Output of a DFT surrogate for known or invented materials (not calculations)

| Compound | Space group | Method | Predicted VBM–CBM gap [eV] |
|---|---|---|---|
| KSc3O3F2(OH)2 | P21/c | ML-DFT-HSE06 | 6.05 |